Throughout this document, values are a machine-learned model's estimates of what the named functional would produce, not calculations or measurements. Some random noise has been added.

Question: For the tin-on-Si substitution at the interface of Si(001) with an overlayer of NiAs2 (relaxed from COD 9012572) (remark: an idealized interface), what is the segregation energy per dopant atom in ML-estimated DFT (r2SCAN)? Answer: 0.02 eV.
The ML-estimated DFT (r2SCAN) result for the segregation energy (minimum dopant energy over interface sites minus its energy within the semiconductor) of the Al_i defect located at the Ge(001)/V3Ir boundary (remark: an idealized interface) is -2.87 eV.
Estimated interface segregation energy (referenced to the dopant inside the semiconductor, negative if the best interface site attracts it) for the IrO2/Si(111) heterointerface hosting interstitial gold (remark: an idealized interface) (ML-estimated DFT (r2SCAN)): about -3.2 eV.
Q: What is the ML-estimated DFT (r2SCAN) interfacial segregation energy for Nb (bcc) on Si(001) with one zinc atom in an interstitial position at the interface (remark: an idealized interface)? A: -2.5 eV.
The entry for gallium occupying one Si site at the junction of RhSi and Si(110) (remark: an idealized interface) records the ML-estimated DFT (r2SCAN) segregation energy as -0.6 eV.
Question: For the H_i defect at the PtGe2/Ge(111) interface (remark: an idealized interface), what is the interface segregation energy (lowest-energy interface site minus semiconductor bulk site) in ML-estimated DFT (r2SCAN)? Answer: -0.77 eV.
The bulk-to-interface transfer energy (dopant energy at the best interface site minus that in the semiconductor) for bismuth at a site normally held by Si at the interface that Si(001) forms with ZrW2 (remark: an idealized interface), according to ML-estimated DFT (r2SCAN), is -1.7 eV.
For interstitial ruthenium located at the Si(111)/LaB6 boundary (remark: an idealized interface), we find the ML-estimated DFT (r2SCAN) segregation energy (best interface site versus semiconductor bulk, negative values favour pile-up) to be -1.47 eV.
Note that the ML-estimated DFT (r2SCAN) segregation energy per atom (most stable interface position minus a position inside the semiconductor) for an interstitial molybdenum atom where ScRu meets Si(001) (remark: an idealized interface) is -1.9 eV.
The segregation energy (best interface site versus semiconductor bulk, negative values favour pile-up) for interstitial tungsten at the plane of contact between Sb and Ge(001) (remark: an idealized interface), according to ML-estimated DFT (r2SCAN), is -2.0 eV.
For a single vanadium interstitial at the buried interface of a-Al0.6Ti0.4O1.7-covered Si(001) (remark: an idealized interface; a learned potential made the glass), ML-estimated DFT (r2SCAN) gives the interface segregation energy (lowest-energy interface site minus semiconductor bulk site) as about -0.1 eV.
In the ML-estimated DFT (r2SCAN) description of substitutional zinc located at the Si(001)/Cd boundary (remark: an idealized interface), the interfacial segregation energy is -1.6 eV.
